Provenance: each value below was estimated by a machine-learned model emulating the named method, and none was calculated or measured. Some random noise has been added.

As for the C interstitial in the first coordination shell of substitutional Zn in Si, the neutral complex binding energy with ML-predicted HSE06 comes out at 2.0 eV.
Entry for a vacancy decorated with one Ga and three P on adjacent substitutional sites in Si (remark: all defects neutral): ML-predicted HSE06 total cluster binding energy = 6.5 eV.
The interstitial trapping energy obtained with ML-predicted HSE06 for the Ni interstitial bound to the dopant-decorated vacancy S3V in silicon (remark: all defects neutral) is 1.5 eV.
Turning to Ru occupying one Si site as a nearest neighbour of Zr at a site normally held by Ge in SiGe (F-43m), the ML-predicted HSE06 pair binding energy (neutral charge states, negative if unbound) amounts to about 1.23 eV.
Modelling a substitutional Co atom directly beside substitutional Zn on the Ge site in Ge with ML-predicted HSE06, one finds that the complex binding energy (sum of the two neutral formation energies minus that of the neutral pair) is 0.1 eV.
Property: binding energy (energy released when two neutral defects form a neutral pair); system: an interstitial Zn atom and an extra Zn atom between lattice sites side by side in silicon; ML-predicted HSE06 value: 0.9 eV.
Applied to a vacancy decorated with two As and one S on adjacent substitutional sites in germanium, ML-predicted HSE06 gives the total binding energy (energy released on assembling the neutral cluster from isolated neutral defects) as 5.40 eV.
For an interstitial S atom held at the vacancy-dopant cluster Be4V in Si, ML-predicted HSE06 gives the incremental binding energy (separate cluster and interstitial minus the combined complex, all neutral) as about 5.7 eV.
In ML-predicted HSE06, the pairing energy (isolated neutral defects minus neutral pair, positive if bound) associated with a complex of one As atom in place of a host Ge atom and Hf on the Ge sublattice at nearest-neighbour separation in germanium is 1.0 eV.
Method: ML-predicted HSE06; property: neutral-pair binding energy (positive when the pair is more stable than its separate neutral parts); structure: Cr on the Si sublattice in the first coordination shell of Cl on a host lattice site in silicon; value: 2.11 eV.
The ML-predicted HSE06 value of the neutral binding energy (referenced to the two isolated neutral defects, positive if pairing is favoured) for the Te_Si substitutional defect adjacent to a substitutional S atom in Si (Fd-3m) is about 1.8 eV.
